Estimates from a network trained on simulations (not simulated directly)

At the ML-r2SCAN+U level, NaSc(SO4)2 [C2/m] shows a bulk elastic modulus of 37.2 GPa.

According to ML-r2SCAN+rVV10, Pr5Dy10Zr3N18 [P-6m2] has a bulk elastic modulus of 166 GPa.

According to ML-r2SCAN+U, TiMn4Sb6Pb3O27 [P21/c] has a bulk elastic modulus of 145 GPa.

According to ML-DFT (r2SCAN), CaLa2Ti3AlO4 [Fmm2] has a bulk elastic modulus of 113 GPa.

According to ML-DFT (r2SCAN), Ca6Cu6Sb2CSO9 [Fm-3m] has a bulk elastic modulus of 104 GPa.

At the ML-DFT (r2SCAN) level, Hf3AuIn2 [P4/mmm] shows a bulk elastic modulus of 120 GPa.

At the ML-r2SCAN+U level, BaCaNiF6 [P-31c] shows a bulk elastic modulus of 60 GPa.

At the ML-DFT (r2SCAN) level, Ca2Mg5Au3 [Cmc21] shows a bulk elastic modulus of 53 GPa.

At the ML-DFT (r2SCAN) level, CaGe3Se4 [Pm] shows a bulk elastic modulus of 34.6 GPa.

At the ML-DFT (r2SCAN) level, VPtCuAl2 [I4mm] shows a bulk elastic modulus of 153 GPa.

At the ML-DFT (r2SCAN) level, Ba2ZnBiRh2 [Fmmm] shows a bulk elastic modulus of 52 GPa.

According to ML-DFT (r2SCAN), ScZr2Cu [I4/mmm] has a bulk elastic modulus of 91 GPa.